These calculated values have been blurred a little, so none is exact

Calculations on a complex of Nb at a site normally held by Zr and Cl substituting for O at nearest-neighbour separation in monoclinic ZrO2 with approximate HSE06 yield a thermodynamic charge transition level (+2/+1) from the valence band of 2.67 eV.

With approximate HSE06, we obtain for the first-neighbour pair formed by Mg occupying one Hf site and a single Al atom replacing Hf in monoclinic HfO2 (remark: the host may rearrange around Al_Hf–Mg_Hf(0); the host may rearrange around Al_Hf–Mg_Hf(-1)) a thermodynamic charge transition level (0/-1) from the valence band of 1.14 eV.

Calculations on a missing yttrium atom beside a silicon atom occupying an yttrium site in bixbyite Y2O3 with approximate HSE06 (remark: the host may rearrange around Si_Y–v_Y(+1)) yield a thermodynamic charge transition level (+1/-2) from the valence band of 1.44 eV.

Calculations on Al on B's site next to N on B's site in bulk hexagonal BN with approximate HSE06 (remark: some electrons of Al_B–N_B(-2) may be the host's own; the host may rearrange around Al_B–N_B(-2)) yield an energy of the 0/-2 transition above the valence band top of 4.38 eV.

With approximate HSE06, we obtain for substitutional Ge on the Al site immediately neighbouring the Mg-on-Al substitution in α-Al2O3 [R-3c] (remark: some electrons of Ge_Al–Mg_Al(-3) may be the host's own; some electrons of Ge_Al–Mg_Al(-4) may be the host's own) a thermodynamic -3/-4 level above the valence band of 8.1 eV.

Calculations on the 1NN complex of the Hf-on-La substitution with substitutional Al on the La site in hexagonal La2O3 with approximate HSE06 yield a E(+1/-1) − E_VBM of 4.91 eV.

Calculations on F on O's site next to a vacancy of O in Hf0.5Zr0.5O2 in hafnia's polar orthorhombic form, with Hf and Zr in alternate (001) planes with approximate HSE06 yield a ε(+2/+1) referenced to the valence band edge of 3.38 eV.

Calculations on the Hf_In-Zn_Ga complex in crystalline InGaZnO4, with Ga and Zn ordered in rows with approximate HSE06 yield an energy of the +1/0 transition above the valence band top of 0.66 eV.

Calculations on a nearest-neighbor pair of a missing silicon atom and substitutional oxygen on the carbon sublattice in 3C-SiC with approximate HSE06 yield a location of ε(+1/0) above the valence band edge of 1.14 eV.

With approximate HSE06, we obtain for the Al_Ga-Mn_Ga complex in wurtzite GaN [P63mc] a location of ε(+2/+1) above the valence band edge of -0.27 eV.

Calculations on a complex of Ca on the Ga sublattice and the Ti-on-Ga substitution at nearest-neighbour separation in β-Ga2O3 with approximate HSE06 yield a transition level above valence band (+1/0) of 0.5 eV.

With approximate HSE06, we obtain for a Ca_Al substitution next to a H interstitial in wurtzite AlN an energy of the +1/0 transition above the valence band top of 0.67 eV.

With approximate HSE06, we obtain for a V_Zr vacancy paired with a H atom at an interstitial site in zircon (ZrSiO4) (remark: the host may rearrange around v_Zr–H_i(+2); a lower state of v_Zr–H_i(+2) may be missing; the host may rearrange around v_Zr–H_i(+1)) a position of the +2/+1 level above the VBM of 0.63 eV.

Calculations on a nearest-neighbor pair of Ti substituting for In and Ga on the In site in bixbyite In2O3 [Ia-3] with approximate HSE06 yield a transition level above valence band (+2/+1) of 0.22 eV.

Calculations on the 1NN complex of Al occupying one Ge site with the F interstitial in Ge-I with approximate HSE06 yield a 0/-2 charge-state transition energy above the VBM of 0.59 eV.

With approximate HSE06, we obtain for the O-on-F substitution and Y occupying one Ca site on neighbouring sites in fluorite CaF2 a ε(+1/0) above the valence band maximum of 3.35 eV.

With approximate HSE06, we obtain for Hf in place of one Al atom next to a N atom occupying an O site in rhombohedral LaAlO3 (remark: Hf_Al–N_O(+4) has rearranged away from the named sites; Hf_Al–N_O(+4) may not be converged) a transition level above valence band (+4/+2) of 1.37 eV.

With approximate HSE06, we obtain for a complex of the P_S substitutional defect and Ti at a site normally held by Mo at nearest-neighbour separation in 2H-MoS2 [P63/mmc] (remark: P_S–Ti_Mo(-3) may not be converged) a ε(-2/-3) − E_V of 0.84 eV.

With approximate HSE06, we obtain for Si on the C sublattice next to the N_C substitutional defect in cubic diamond (C) a transition level above valence band (+1/0) of 3.1 eV.

With approximate HSE06, we obtain for a vacancy of O next to a vacancy of Sc in cubic Sc2O3 a -2/-3 thermodynamic level (from VBM) of 5.81 eV.

With approximate HSE06, we obtain for the Sn_Si-Cu_i pair in silicon a thermodynamic charge transition level (+1/0) from the valence band of 1.37 eV.

Calculations on niobium in place of one tin atom next to a zinc atom occupying a tin site in rutile SnO2 with approximate HSE06 yield a transition level for 0/-1 relative to the VBM of 1.01 eV.

Calculations on the nearest-neighbour pair of the N-on-O substitution and a single Mg vacancy in rock-salt MgO with approximate HSE06 (remark: N_O–v_Mg can rearrange into a lower defect) yield a transition level above valence band (-1/-2) of 1.56 eV.